Crystal; Symmetry; Method; Surface energy [J/m²]
NiCu3(111) slab; Pm-3m; ML-r²SCAN; 1.69